cubic HfC(100) on top of tetragonal SnO2(100); ML-r2SCAN+rVV10 (remark: this method failed a lab check); work per unit area to separate the interface into two free surfaces: 1.4 J m⁻²
rhombohedral Sr2Ag5(10-11) surface in R-3m, No. 166; ML-PBEsol; surface energy: 0.7 J m⁻²
Au in Fm-3m, dilute Zn solute; ML-r2SCAN; solution energy referenced to the solute's elemental chemical potential: -0.5 eV
cubic CaF2(110) on top of cubic ScN(100); ML-r2SCAN+rVV10 (remark: this method failed a lab check); work per unit area to separate the interface into two free surfaces: 0.8 J m⁻²
VPt5 in Cmmm, V and Pt on each other's sites, charge: 0; ML-r2SCAN; formation energy of a pair of neighbouring anti-site defects: 0.7 eV
cubic TaIr3(100)/spinel Co3O4(100) interface; ML-r2SCAN+rVV10 with HSE06 band edges (remark: this method failed a lab check); barrier height Φ_Bn: 1.5 eV
CdBe4Te5 in I-4, Ga on Be's site; an ML model of the study of a defect (r2SCAN, against HSE06's band edges) (remark: further charges may be stable); mid-gap defect formation energy in the most favourable chemical-potential limit: 0.7 eV
cubic CrN(100) on top of cubic PtSn2(111); ML-r2SCAN+rVV10 (remark: this method failed a lab check); work per unit area to separate the interface into two free surfaces: 1.1 J m⁻²
Sr2MoO4 in Pbca, (010) surface, from the bulk band edges; ML-r2SCAN+U; ionization energy: 2.3 eV
orthorhombic EuKPS4 in Pnma, No. 62; ML-r2SCAN+rVV10 (remark: without LO-TO splitting); ω_max(Γ): 582 cm^-1
CaAl6Ge in P4/mmm; ML-r2SCAN; K_0: 67 GPa
orthorhombic Ca4As3 in Pbam, No. 55; ML-G0W0 with spin-orbit coupling; estimated bandgap energy: 1.4 eV
Ru(Cr) alloy at 550 K; ML-r2SCAN; free energy of grain boundary segregation: -0.2 eV
hexagonal GaVNbC in P-6m2, No. 187, neutral Nb monovacancy (v_Nb), Nb-rich; ML-r2SCAN; formation enthalpy: 3.4 eV
ScSnBe4 in Cmmm, (010) surface; ML-PBEsol; surface energy: 1.3 J m⁻²
R-3m Ba2NF(0001) on F-43m ZnSe(100); ML-r2SCAN+rVV10 with HSE06 band edges; valence band offset E_v(Ba2NF) − E_v(ZnSe): 1.4 eV
amorphous Al54Y31Ga15 oxide; ML-r2SCAN with HSE06's shift (remark: a learned potential made the glass; this method failed a lab check); estimated optical gap E_opt from Tauc extrapolation: 5.2 eV
monoclinic Lu4Y2Sr6O15 in Cc, No. 9; ML-r2SCAN; mean κ_lat at 300 K with no phonon–isotope scattering (r2SCAN phonon BTE): 2.8 W/(m K)
orthorhombic Al2DyPBr6 in Cmcm, No. 63; ML-r2SCAN+rVV10; hole effective mass m_p*: 2.1 m_0
FeSeS in P213; ML-r2SCAN; estimated bandgap energy: 0.8 eV
β-AlGaO3/β-AlIn0.25Ga0.75O3 on β-AlIn0.5Ga0.5O3(010); an ML model of a dielectric-dependent hybrid + spin-orbit coupling (remark: this method failed a lab check); conduction band offset E_c(β-AlIn0.25Ga0.75O3) − E_c(β-AlGaO3): -0.4 eV
Fd-3m LaPt2(111) on F-43m CdSe(111)A, fit 2; ML-r2SCAN+rVV10 (remark: this method failed a lab check); work per unit area to separate the interface into two free surfaces: 2.0 J m⁻²
a-Al0.4Si0.39Y0.21O1.17N0.35; an ML model of a learned potential; density: 3.4 g/cm³
CaGa2O4 in Fd-3m, (110) surface; ML-r2SCAN+rVV10; ionization energy: 5.5 eV